Compound	Symmetry	Method	Estimated absorption onset energy minus bandgap [eV]
Ba4N2HBr	R-3m, #166	ML-r²SCAN+rVV10 shifted to the HSE06 gap	0.261